## monoclinic ZnAgLiGeO₄ (Pc)
ML-DFT (r2SCAN) results
clamped-ion permittivity ε∞ computed with the r2SCAN functional: 3.7

## (010) monoclinic Ir₂La₆AsSe₃ surface (C2/m)
ML-r2SCAN+rVV10 results
WF: 3.2 eV

## hexagonal LaGa₂(0001)/ferroelectric orthorhombic ZrO₂(100)
ML-r2SCAN+rVV10 results
remark: this method failed a lab check
W_sep: 1.9 J m-2

## hexagonal rhenium (Re) (P6₃/mmc), isolated Rh solute atom
ML-DFT (r2SCAN) results
heat of solution with respect to the pure elemental solute: -0.5 eV

## monoclinic CuCoO₄H₄ (C2/c)
ML-r2SCAN+U+rVV10 results
estimated bandgap: 1.9 eV

## R-3m Bi3Se4(0001) on R-3 Zn2SiO4(12-3-1), fit 3
ML-r2SCAN+rVV10 with HSE06 band edges results
remark: this method failed a lab check
Schottky barrier Φn: 2.0 eV

## monoclinic Pt₄Ni₂Fe (C2/m)
ML-r2SCAN+rVV10 results
estimated bandgap: 0.0 eV

## a-LaSiSrOx (La:Si:Sr = 49:35:16)
an ML model of a learned potential results
mass per unit volume: 4.9 g/cm^3